Estimates, from a fitted model

Columns: ML-estimated band-gap energy [eV]; ML-estimated bulk modulus [GPa]; ML-estimated formation enthalpy [eV atom⁻¹]; ML-estimated thermal conductivity λ [W/(m K)]
HCl3O8, 5.74 11.4 -0.12 1.9
CuBi6B6PS23, 1.47 33.5 -0.42 0.9
Zn$_{4}$GeSe$_{6}$, 2.14 47.5 -0.70 2.4
Mg$_{0.36}$Ga$_{1.64}$O$_{3}$, 5.20 160 -2.42 9
RbTlHfS3, 1.91 30.4 -1.44 0.73
VCuO$_{3}$, 0.91 98 -1.83 2.9
SrSb$_{2}$Se$_{4}$, 1.12 30.3 -0.80 0.73
RbAg2Se3Bi, 1.02 28.0 -0.51 0.25
OsRb$_{2}$Cl$_{6}$, 1.80 15.3 -1.45 0.8
Sr$_{2}$CaH$_{6}$O$_{6}$, 6.06 34.4 -2.02 5.0
ZnAgAs, 0.43 75 -0.13 1.6
Bi$_{2}$Te$_{1.71}$O$_{1.29}$, 0.28 55 -0.64 0.9
Al$_{0.9}$Mn$_{0.1}$N, 5.06 199 -1.56 18
Sc$_{2}$PrNa$_{3}$O$_{6}$, 5.50 101 -3.08 3.3
K$_{3}$Sb$_{0.92}$P$_{0.08}$, 1.05 13.9 -0.48 1.0
HgIn$_{2}$O$_{4}$, 2.37 155 -1.51 6.7